ML-r2SCAN predicts that Ca3FeCNCl2 (Pnma) (at 300 K) has a coherence contribution to lattice thermal conductivity in percent of 9.

ML-r²SCAN+rVV10 predicts that Sr2Y4P3N2 (I4/mmm) has a stiffness matrix element C33 of 146 GPa.

ML-r²SCAN shifted to the HSE06 gap gives Al2SeTe2 (I4_1md) an ordinary refractive index at 589 nm of 2.6.

ML-r²SCAN+rVV10 predicts that WSi2N4 (P6_3/mmc) has a magnetization M of 0.00 μB per atom.

ML-r2SCAN predicts that Hf14Ti9Pt7CSe2O7 (P4/mmm) has a minimum Drude plasma frequency over polarization directions of 0.9 eV.

ML-r2SCAN gives Er2CoNi (P2_1/m) (remark: 4f moments left out) a relative change in magnetic moment per unit volumetric strain, (dM/M)/(dV/V) of 2.2.

ML-r2SCAN predicts that LiY2AgS4 (P2/m) has an electron-polaron mass m_pol of 1.0 mₑ.

ML-r²SCAN+U predicts that MnGeAs2O6 (P-1) has a highest magnetic moment on any atom of 4 Bohr magnetons.

ML-r2SCAN gives ScRuPtZn (Pmmm) an interband ε_2 at 1 eV of 21.

ML-r2SCAN gives Zr7Al3ZnNiPt2O (P-6) (remark: probably metallic, and in good metals electrons carry most of the heat) a κ_L,min of 0.9 W m-1 K-1.

ML-r²SCAN and HSE06 gives BaRuS3 (P2_12_12) an ε_ion of 10.

ML-r²SCAN+SOC gives BaGaH5 (Pnma) a coefficient α of the SOC-induced valence-band spin splitting of 0.000 eV Å.